Rough figures, taken from calculations and perturbed at random.

The predicted migration barrier (along [0 1 0]) for diffusion of interstitial tin in θ-Al2O3 (q = 0), using approximate r2SCAN, is about 0.24 eV.
For the valence offset (film less substrate) for PZT 50/50 (110) [perovskite (100)] deposited on AlInAs2 (001) [zincblende (100)], the approximate r²SCAN+rVV10 with HSE06 band edges value is -1.4 eV.
For reference, the approximate r2SCAN energy relative to the main interface site (as an interstitial, in the interior of Si) for Li as an interstitial at the interface of Ge on Si(111) (1.95×10¹⁴ per cm²) is 0.0 eV.
Here the electron barrier from the first layer into the second for Ba0.5Sr0.5Zr0.75Ti0.25O3/PbZr0.5Sn0.5O3 on Ba0.5Sr0.5Zr0.75Ti0.25O3(001) (remark: this method failed a lab check: barrier for electrons) is given by approximate dielectric-dependent hybrid + SOC as about -0.19 eV.
Modelling the V_O–V_O center in alpha-Al2O3 (R-3c) (remark: v_O–v_O(-4) may not be converged; the host may rearrange around v_O–v_O(-4)) with approximate r2SCAN, one finds that the metastable transition level above valence band (-3/-4) is about 7.51 eV.
Method: approximate HSE06; property: binding energy (positive if they attract) (between neutral defects); structure: the Si_Zn–Li_Zn center in ZnO (remark: a level of Li_Zn(0) may be missing; Li_Zn probably holds its hole too weakly here); value: about 3.26 eV.
If you need the transition level above valence band (+3/+1) for the V_O–Ti_Ga center in beta-Ga2O3 (C2/m), approximate r2SCAN gives about 1.4 eV.
Within the approximate r²SCAN+rVV10 with HSE06 band edges approximation, the valence offset (film less substrate) for Ag2BaS2 (0001) deposited on barium hexafluorotitanate (11-20) takes the value 5.84 eV.
Approximate r2SCAN predicts the transition level above valence band (0/-2) for the Zn_Al–Cl_O center in alpha-Al2O3 (R-3c) (remark: at or just beyond a band edge in HSE06) to be 7.23 eV.
When the V_O–N_O center in hexagonal La2O3 (P-3m1) (remark: a level of N_O–v_O may be missing) is treated with approximate HSE06, the transition level below conduction band (+2/+1) is 3.3 eV.
Checked the approximate HSE06 metastable transition level above valence band (+1/0) for the H_i–B_Al center in AlN and got about 3.50 eV.
Evaluating the metastable transition level below conduction band (+2/+1) for the S_O–Ag_Zn center in ZnO with approximate HSE06 gives 2.08 eV.
Q: What is the approximate r²SCAN with HSE06 band edges hole barrier for the crystalline Ti3TaC4/a-HfO2 interface, with 7 interfacial O atoms per nm² (remark: a learned potential made the glass; doubtful)? A: about 4.16 eV.
The approximate HSE06 binding energy (positive if they attract) (between neutral defects) for N on Se's site next to P on Se's site in 2H-WSe2 (P63/mmc) is 0.59 eV.
As for the Li_Al–B_Al center in AlN, the transition level below conduction band (-1/-2) with approximate HSE06 comes out at about 3.60 eV.
